Surrogate-model predictions for materials that may not exist (not first-principles results)

ML-r2SCAN+rVV10 gives CaY6Se5 in #12 a real part of the dielectric function at 633 nm of -5.6.

ML-r²SCAN gives Al2Zn3Ca2 in #12 a real part of the dielectric function at 633 nm of -11.1.

ML-r²SCAN predicts that Mo5Ta6N in #71 has a real part of the dielectric function at 633 nm of -0.1.

ML-r²SCAN predicts that Y3Pd4In4 in Immm has a real part of the dielectric function at 633 nm of -5.3.

ML-r²SCAN gives LiRuO4 in Cmcm a real part of the dielectric function at 633 nm of 5.4.

ML-r²SCAN predicts that Zn5Cu in #12 has a real part of the dielectric function at 633 nm of -19.1.

ML-r²SCAN predicts that Au4Cu2Ag3 in #12 has a real part of the dielectric function at 633 nm of -12.8.

ML-r²SCAN predicts that Sn6AuHf in #123 has a real part of the dielectric function at 633 nm of -21.3.

ML-r²SCAN gives V3C10 in #147 a real part of the dielectric function at 633 nm of 6.2.

ML-r²SCAN predicts that SnPtRe in #129 has a real part of the dielectric function at 633 nm of 6.0.

ML-r²SCAN predicts that Fe4IrSn8 in P4mm has a real part of the dielectric function at 633 nm of 1.9.

ML-r²SCAN gives Ga2Cu2Ni3 in #12 a real part of the dielectric function at 633 nm of -7.5.

ML-r2SCAN+rVV10 gives Bi5Ir2Sr4 in #10 a real part of the dielectric function at 633 nm of -3.4.

ML-r²SCAN gives PtZr2Ti in #131 a real part of the dielectric function at 633 nm of -11.4.

ML-r²SCAN predicts that As2NiPtN in #123 has a real part of the dielectric function at 633 nm of 1.2.

ML-r²SCAN gives PdCSb in #216 a real part of the dielectric function at 633 nm of -1.1.

ML-r²SCAN gives Ni2PdGa2 in P-3m1 a real part of the dielectric function at 633 nm of -4.4.

ML-r²SCAN predicts that Sc3CoAl3SnP in P-6 has a real part of the dielectric function at 633 nm of 7.8.

ML-r²SCAN gives Ga3CoU in #63 a real part of the dielectric function at 633 nm of 3.4.

ML-r²SCAN gives In2PrLi in #164 a real part of the dielectric function at 633 nm of 1.6.

ML-r²SCAN gives Mn7Al12 in P31m a real part of the dielectric function at 633 nm of -1.4.

ML-r²SCAN predicts that Rh6Mg5La in #65 has a real part of the dielectric function at 633 nm of -4.5.

ML-r²SCAN gives MgIrO in I4/mcm a real part of the dielectric function at 633 nm of -0.6.

ML-r²SCAN gives Cu3In2Si2 in #12 a real part of the dielectric function at 633 nm of -9.1.